Gd3CuO2S3 (Pnma), at 300 K by ML-r²SCAN -> lattice thermal conductivity κ_pure of isotopically pure material 3.0 W/(m K)
LiGaOS (Pna21, #33), temperature: 300 by ML-r2SCAN+rVV10 -> lattice contribution to the thermal conductivity at 300 K (directional average, single isotope per element, r2SCAN + BTE) 15 W/(m K)
Ba2SrH6F12 (Pm), at 300 K by ML-r²SCAN -> lattice thermal conductivity κ_pure of isotopically pure material 1.1 W/(m K)
LuWN2 (P-1, #2) by ML-r2SCAN+rVV10 -> lattice contribution to the thermal conductivity at 300 K (directional average, single isotope per element, r2SCAN + BTE) 17 W/(m K)
Y3ScS6 (Pnnm, #58) by ML-r²SCAN -> lattice contribution to the thermal conductivity at 300 K (directional average, single isotope per element, r2SCAN + BTE) 2.3 W/(m K)
ZnPtF6 (P-1), at 300 K by ML-r²SCAN -> lattice thermal conductivity κ_pure of isotopically pure material 5 W/(m K)
CuVO3 (Pnma, #62) by ML-r2SCAN+rVV10 -> lattice contribution to the thermal conductivity at 300 K (directional average, single isotope per element, r2SCAN + BTE) 3 W/(m K)
Sr2SnS4 (I-4), temperature: 300 by ML-r2SCAN+rVV10 -> lattice contribution to the thermal conductivity at 300 K (directional average, single isotope per element, r2SCAN + BTE) 0.8 W/(m K)
Dy2Si2Bi2PbO11 (C2, #5), temperature: 300 by ML-r2SCAN+rVV10 -> lattice contribution to the thermal conductivity at 300 K (directional average, single isotope per element, r2SCAN + BTE) 1.2 W/(m K)
AuTeCl (C2/m, #12), T = 300 K by ML-r2SCAN+rVV10 -> lattice thermal conductivity κ_pure of isotopically pure material 2.8 W/(m K)
CsKSnTeS2 (C2/m), at 300 K by ML-r2SCAN+rVV10 -> lattice thermal conductivity κ_pure of isotopically pure material 0.5 W/(m K)
Ca11InSb9 (Iba2, #45), temperature: 300 by ML-r2SCAN+rVV10 -> lattice contribution to the thermal conductivity at 300 K (directional average, single isotope per element, r2SCAN + BTE) 1.0 W/(m K)
Y2CrSbO7 (Imma, #74), T = 300 K by ML-r2SCAN+U -> lattice thermal conductivity κ_pure of isotopically pure material 4 W/(m K)
Ra2LaAsO6 (Fm-3m, #225), T = 300 K by ML-r²SCAN -> lattice thermal conductivity κ_pure of isotopically pure material 4 W/(m K)
Si2Ge (Pnnm, #58) by ML-r²SCAN -> lattice contribution to the thermal conductivity at 300 K (directional average, single isotope per element, r2SCAN + BTE) 48 W/(m K)
Sr3Lu4O9 (R3, #146) by ML-r²SCAN -> lattice contribution to the thermal conductivity at 300 K (directional average, single isotope per element, r2SCAN + BTE) 3 W/(m K)
LaZrTe2N (P1, #1), T = 300 K by ML-r²SCAN -> lattice thermal conductivity κ_pure of isotopically pure material 3.0 W/(m K)
Li3Ge3BP2O12 (I-4) by ML-r²SCAN -> lattice contribution to the thermal conductivity at 300 K (directional average, single isotope per element, r2SCAN + BTE) 2.4 W/(m K)
Sr6Ca3Al4Si3N14 (Cmce), at 300 K by ML-r²SCAN -> lattice thermal conductivity κ_pure of isotopically pure material 4 W/(m K)
Ag3NbSe4 (P-43m, #215) by ML-r²SCAN -> lattice contribution to the thermal conductivity at 300 K (directional average, single isotope per element, r2SCAN + BTE) 1.9 W/(m K)
Ca7Mg3As3O13F9 (P-1, #2) by ML-r²SCAN -> lattice contribution to the thermal conductivity at 300 K (directional average, single isotope per element, r2SCAN + BTE) 2.0 W/(m K)
InPSeS3 (P1), at 300 K by ML-r²SCAN -> lattice thermal conductivity κ_pure of isotopically pure material 3.0 W/(m K)
RbGaGe7Sb2 (P21/c, #14) by ML-r²SCAN -> lattice contribution to the thermal conductivity at 300 K (directional average, single isotope per element, r2SCAN + BTE) 3 W/(m K)
Ag2GaLaO4 (C2/m, #12), temperature: 300 by ML-r²SCAN -> lattice contribution to the thermal conductivity at 300 K (directional average, single isotope per element, r2SCAN + BTE) 5 W/(m K)
KLu2CuS4 (Cmcm, #63), temperature: 300 by ML-r²SCAN -> lattice contribution to the thermal conductivity at 300 K (directional average, single isotope per element, r2SCAN + BTE) 3.2 W/(m K)
SrV6Zn2O18 (C2/c, #15), T = 300 K by ML-r²SCAN -> lattice thermal conductivity κ_pure of isotopically pure material 1.4 W/(m K)
KLaMn2O6 (Fm-3m, #225), T = 300 K by ML-r2SCAN+U -> lattice thermal conductivity κ_pure of isotopically pure material 8 W/(m K)
Ca2Sc2O5 (Pbam, #55) by ML-r²SCAN -> lattice contribution to the thermal conductivity at 300 K (directional average, single isotope per element, r2SCAN + BTE) 5 W/(m K)
Cd2Fe3Sb4Se14 (P-1, #2), T = 300 K by ML-r²SCAN -> lattice thermal conductivity κ_pure of isotopically pure material 0.7 W/(m K)
Mg2Pd2Ta2O9 (C2/m, #12), T = 300 K by ML-r2SCAN+U -> lattice thermal conductivity κ_pure of isotopically pure material 6 W/(m K)
CaLa2Te2Se2 (R3m, #160), T = 300 K by ML-r2SCAN+rVV10 -> lattice thermal conductivity κ_pure of isotopically pure material 2.1 W/(m K)
MgO2 (C2/m, #12), T = 300 K by ML-r2SCAN+U+rVV10 -> lattice thermal conductivity κ_pure of isotopically pure material 36 W/(m K)